formula & space group & functional & ΔE to next CB (same spin) [eV] \\
\hline
SmCr$_{3}$B$_{4}$O$_{12}$ & R32 & ML-r2SCAN+U & 0.08 \\